Rough figures, taken from calculations and perturbed at random.

What does approximate r²SCAN+rVV10 with HSE06 band edges give for the CBM of the film relative to the substrate of R-3m Ca2Pt3O8(0001) on Fm-3m ZrO2(111)? about 1.1 eV.
As for hexagonal InN(0001)A/rhombohedral RbSmS2(0001) (remark: 4f levels left out), the CBM of the film relative to the substrate with approximate r²SCAN+rVV10 with HSE06 band edges comes out at -3.9 eV.
Result for cubic CdS(100)/cubic RuS2(100), approximate r²SCAN+rVV10 with HSE06 band edges level, CBM of the film relative to the substrate: about -0.70 eV.
The entry for tetragonal Ba4Sb2O(001)/trigonal Tm2O2S(01-11) (remark: 4f levels left out) records the approximate r²SCAN+rVV10 with HSE06 band edges CBM of the film relative to the substrate as -0.73 eV.
Question: For orthorhombic SiSe2(010)/rhombohedral CuFeO2(01-12), what is the CBM of the film relative to the substrate in approximate r²SCAN+rVV10 with HSE06 band edges? Answer: -0.11 eV.
In the approximate r²SCAN+rVV10 with HSE06 band edges description of orthorhombic MgB4(101)/zinc-blende AlSb(110), the CBM of the film relative to the substrate is -0.26 eV.
The CBM of the film relative to the substrate that approximate r²SCAN+rVV10 with HSE06 band edges assigns to Amm2 BaTiO3(100) on P63/mmc MoSe2(0001) is about 1.38 eV.
With the approximate r²SCAN+rVV10 with HSE06 band edges functional, the CBM of the film relative to the substrate for Pa-3 MgTe2(100) on Pna21 CdP2(010) works out to about -0.4 eV.
Approximate r²SCAN+rVV10 with HSE06 band edges | tetragonal K2HgO2(001)/cubic ZnGa2O4(100) | CBM of the film relative to the substrate | 1.4 eV
The CBM of the film relative to the substrate for C2/m SrBi2O4(100) on R-3m RbSmO2(10-14) (remark: 4f levels left out), according to approximate r²SCAN+rVV10 with HSE06 band edges, is about -1.40 eV.
For tetragonal GeO2(101)/antifluorite Be2C(111), the CBM of the film relative to the substrate at the approximate r²SCAN+rVV10 with HSE06 band edges level of theory is about -1.0 eV.
This section concerns cubic MgSe(100)/tetragonal BiOI(001), whose CBM of the film relative to the substrate in approximate r²SCAN+rVV10 with HSE06 band edges is about 2.38 eV.
In this work, the CBM of the film relative to the substrate for hexagonal BN(0001)/PbFCl-type LaSF(001) at the approximate r²SCAN+rVV10 with HSE06 band edges level is about 3.4 eV.
We consider β-SiB3(110)/cubic Ge(110), for which the approximate r²SCAN+rVV10 with HSE06 band edges CBM of the film relative to the substrate is 0.72 eV.
